Calculated results with some random noise added

formula  case  functional  binding energy E<sub>b</sub> (Fermi level at the conduction band minimum, positive = bound) [eV]
diamond cubic elemental silicon  iron interstitial paired with a substitutional gallium impurity  approximate HSE06  0.22